# Surrogate-model predictions for real and hypothetical materials (not first-principles results)

SbB2O3F3 in P1
functional: ML-r2SCAN+rVV10
enthalpy of formation: -2.55 eV per atom

Bi(0001) on OsB2(210) (ruthenium diboride structure)
functional: ML-r2SCAN+rVV10
remark: this method failed a lab check
reversible work per unit area to separate the interface into two free surfaces: 1.16 J m⁻²

SnS2(0001)/BaCu2Se2(101) junction
functional: ML-r2SCAN+rVV10
remark: this method failed a lab check
work per unit area to separate the interface into two free surfaces: 0.51 J m⁻²

Sr8Mg2La in C2/m
functional: ML-r²SCAN
enthalpy of formation: 0.04 eV per atom

a-Ge25Ti8.3O66.7
functional: ML-r²SCAN
remark: a learned potential made the glass
dielectric constant κ (static): 7.7

TaInO5 in Pnma, (101) surface, from the bulk band edges
functional: ML-r²SCAN
valence band maximum below the vacuum level: 6.78 eV

Sr(ClO3)2·H2O in C2/c, lithium on the strontium site
functional: ML-r2SCAN with HSE06 band edges
remark: further charges may be stable
acceptor ionization energy (0/−1): 2.12 eV

interface of Ba0.5Ca0.5Hf0.25Sn0.75O3 with SrTiO3, (001) orientation, at the in-plane lattice constant of KTaO3
functional: an ML model of a dielectric-dependent hybrid with spin–orbit coupling
remark: this method failed a lab check
conduction band offset Ec(SrTiO3) − Ec(Ba0.5Ca0.5Hf0.25Sn0.75O3): -0.93 eV